Calculated results with some random noise added

Task: estimate the approximate HSE06 result for a N_O substitution paired with interstitial F in α-quartz SiO2 (remark: N_O–F_i can rearrange into a lower defect; F_i can rearrange into a lower defect).
Answer: binding energy, neutral complex from neutral partners 2.4 eV

Task: estimate the approximate HSE06 result for the C_Al-Cl_O pair in α-Al2O3 (R-3c) (remark: C_Al–Cl_O(-4) can rearrange into a lower defect; C_Al–Cl_O(-4) has rearranged away from the named sites; C_Al–Cl_O(-4) may not be converged; C_Al–Cl_O can rearrange into a lower defect; the host may rearrange around C_Al(-3); the host may rearrange around Cl_O(-1)).
Answer: binding energy (positive if they attract) (C_Al(-3) + Cl_O(-1) → C_Al–Cl_O(-4)) 5.83 eV

Q: What does approximate HSE06 give for an empty O lattice site next to the H interstitial in crystalline InGaZnO4, with Ga and Zn ordered in rows?
A: The binding energy, neutral complex from neutral partners is 0.97 eV.

Q: What does approximate HSE06 give for substitutional Ge on the Si site immediately neighbouring the H_i defect in 4H-SiC?
A: The energy lowering upon pairing, Ge_Si(0) + H_i(+1) → Ge_Si–H_i(+1) is 0.22 eV.

Q: What does approximate HSE06 give for the nearest-neighbour configuration of H at an interstitial site and the C-on-N substitution in wurtzite AlN (remark: C_N–H_i(+4) may not be converged)?
A: The fixed-charge binding energy (q = +4) is 0.29 eV.

Task: estimate the approximate HSE06 result for the Mg vacancy adjacent to the Mg vacancy in periclase (MgO) (remark: v_Mg–v_Mg(-4) may not be converged).
Answer: binding energy when E_F lies at mid-gap -1.64 eV

Q: What does approximate HSE06 give for the Hf_Al-V_La complex in rhombohedral LaAlO3 (R-3c)?
A: The binding energy (positive if they attract) (Fermi level at mid-gap) is 0.69 eV.

Task: estimate the approximate HSE06 result for N on O's site next to Y on Hf's site in monoclinic HfO2 (remark: the host may rearrange around N_O–Y_Hf(+5); N_O–Y_Hf(+5) may not be converged; N_O(+5) may not be converged).
Answer: binding energy (attraction positive) for N_O(+5) + Y_Hf(0) → N_O–Y_Hf(+5) 1.46 eV

Q: What does approximate HSE06 give for an extra C atom between lattice sites immediately neighbouring substitutional Bi on the Si site in diamond cubic Si (Fd-3m) (remark: the host may rearrange around Bi_Si–C_i(-1))?
A: The stabilization energy of the pair in Bi_Si(0) + C_i(-1) → Bi_Si–C_i(-1) is 1.46 eV.

Task: estimate the approximate HSE06 result for the C_O-Ta_Hf complex in Hf0.5Zr0.5O2 in hafnia's polar orthorhombic form, with Hf and Zr in alternate (001) planes.
Answer: binding energy in the neutral charge state 2.76 eV

Q: What does approximate HSE06 give for the F_O-V_La complex in A-type La2O3 (remark: the host may rearrange around F_O–v_La(+1); F_O–v_La can rearrange into a lower defect; the host may rearrange around v_La(0))?
A: The binding energy (positive if they attract) (F_O(+1) + v_La(0) → F_O–v_La(+1)) is 0.34 eV.

Q: What does approximate HSE06 give for nitrogen at an oxygen site paired with a missing oxygen atom in wurtzite ZnO?
A: The pair binding energy for a Fermi level at the conduction band's bottom is -0.31 eV.